# A fitted model's guesses for materials that may not exist

Sc4Mo2AuIn (R-3m, No. 166) was studied in ML-r2SCAN, where its cohesive energy equals 4.51 eV/atom. Ba3SrCaSe5 (P-6, No. 174) was studied in ML-r²SCAN+rVV10, where its cohesive energy equals 4.76 eV/atom. Within ML-r²SCAN+rVV10, LiMgBr3 (C2) is found to have a cohesive energy of 3.27 eV/atom. Within ML-r2SCAN, Mn3Al2CoCu3 (P4mm, No. 99) is found to have a cohesive energy of 3.93 eV/atom. Within ML-r²SCAN+rVV10, BaWO3 (Pm-3m, No. 221) is found to have a cohesive energy of 6.54 eV/atom. Within ML-r²SCAN+rVV10, BaMgSnBi (I4/mmm, No. 139) is found to have a cohesive energy of 3.18 eV/atom. Mg3Be3Mo2N8 (P-1, No. 2) was studied in ML-r²SCAN+rVV10, where its cohesive energy equals 5.16 eV/atom. Ce2BiC (P63/mmc) was studied in ML-r²SCAN+rVV10, where its cohesive energy equals 5.46 eV/atom. CdNbF7 (P2_1/m, No. 11) was studied in ML-r2SCAN, where its cohesive energy equals 4.62 eV/atom. InZn4Sn (P6/mmm, No. 191) was studied in ML-r2SCAN, where its cohesive energy equals 1.80 eV/atom. K2Al2CrCuTe5O4 (P-1, No. 2) was studied in ML-r²SCAN+rVV10, where its cohesive energy equals 4.21 eV/atom. C8H8As2S (P-1) was studied in ML-r²SCAN+rVV10, where its cohesive energy equals 4.66 eV/atom.